Estimated by a model fitted to DFT

Y3Ge5(010)/Ni3N(10-11) interface by surrogate r2SCAN+rVV10 -> work of separation 3.34 J/m²
TaN(11-20) [P-62m]/PdCoO2(01-12) interface by surrogate r2SCAN+rVV10 -> work of separation 2.39 J/m²
ZrGeTe4(010)/rhombohedral BaTiO3(11-20) interface by surrogate r2SCAN+rVV10 -> work of separation 0.4 J/m²
β-Co(111)/Mg3Sb2(01-11) interface by surrogate r2SCAN+rVV10 (remark: this method failed a lab check: work of separation) -> work of separation 1.74 J/m²
Ni3Si(110)/TiS3(001) interface by surrogate r2SCAN+rVV10 (remark: this method failed a lab check: work of separation) -> work of separation 2.55 J/m²
ScSb(100)/Bi2Se3(0001) interface by surrogate r2SCAN+rVV10 (remark: this method failed a lab check: work of separation) -> work of separation 0.28 J/m²
MoP(10-10)/Na2Se(110) interface by surrogate r2SCAN+rVV10 (remark: this method failed a lab check: work of separation) -> work of separation 0.74 J/m²
ScBO3(10-14)/Sr2SnS4(010) interface by surrogate r2SCAN+rVV10 -> work of separation 0.56 J/m²
Nb6C5(110)/MnAs(10-11) interface by surrogate r2SCAN+rVV10 -> work of separation 2.76 J/m²
ε-GaSe(0001)/Ge2Sb2Te5(0001) interface by surrogate r2SCAN+rVV10 -> work of separation 0.22 J/m²
Y2BiO2(103)/MnPt(101) interface by surrogate r2SCAN+rVV10 -> work of separation 1.78 J/m²
Mg2Si(110)/BaHCl(001) interface by surrogate r2SCAN+rVV10 -> work of separation 0.58 J/m²
AgMg(110) on MgTiO3(0001) (ilmenite structure) by surrogate r2SCAN+rVV10 (remark: this method failed a lab check: a work of adhesion's change between two substrates) -> work of separation 1.14 J/m²
Sr(111)/V-terminated V2AlC(0001) by surrogate r2SCAN+rVV10 (remark: this method has passed no lab check, and failed one on pairs that react) -> work of separation 1.9 J/m²
NbIr3(110)/AlAs(110) interface by surrogate r2SCAN+rVV10 (remark: this method failed a lab check: work of separation) -> work of separation 3.74 J/m²
SrO2(001)/cubic PbTiO3(100) interface by surrogate r2SCAN+rVV10 -> work of separation 0.66 J/m²
LaYO3(001)/InAs(110) interface by surrogate r2SCAN+rVV10 -> work of separation 1.31 J/m²
SrTl(100)/CdZnTe2(001) [zincblende (100)] interface by surrogate r2SCAN+rVV10 (remark: this method failed a lab check: work of separation) -> work of separation 1.31 J/m²
Ir(111)/VSi-terminated V3Si(001) by surrogate r2SCAN+rVV10 (remark: this method has passed no lab check, and failed one on pairs that react) -> work of separation 5.84 J/m²
Zr5Te4(110)/NbIr(101) interface by surrogate r2SCAN+rVV10 -> work of separation 1.95 J/m²
I-42d CuInTe2(001) on F-43m LiAlSi(100) by surrogate r2SCAN+rVV10 -> work of separation 2.03 J/m²
FeP2(101)/AlP(100) interface by surrogate r2SCAN+rVV10 -> work of separation 2.03 J/m²
LaPt2(111)/TmTl(111) interface by surrogate r2SCAN+rVV10 -> work of separation 2.94 J/m²
WS2(0001)/FeSi(100) interface by surrogate r2SCAN+rVV10 -> work of separation 0.85 J/m²
Na(100)/CsN3(112) interface by surrogate r2SCAN+rVV10 (remark: this method failed a lab check: work of separation) -> work of separation 0.4 J/m²
PaAs2(001)/Pd(100) interface by surrogate r2SCAN+rVV10 -> work of separation 3.51 J/m²
I4/mmm SnF4(001) on R3m InSe(0001) by surrogate r2SCAN+rVV10 -> work of separation 0.15 J/m²
SrIn2P2(0001)/BeS(111)B interface by surrogate r2SCAN+rVV10 -> work of separation 0.93 J/m²
NbAs(101)/CuS(0001) interface by surrogate r2SCAN+rVV10 -> work of separation 2.55 J/m²
Mo5Si3(100)/NdSe(100) interface by surrogate r2SCAN+rVV10 -> work of separation 2.3 J/m²
Im-3m W(100) on Fm-3m BaO(100) by surrogate r2SCAN+rVV10 (remark: this method failed a lab check: work of separation) -> work of separation 1.52 J/m²
Ta3AlC2(0001)/NbTe2(20-1) interface by surrogate r2SCAN+rVV10 -> work of separation 1.94 J/m²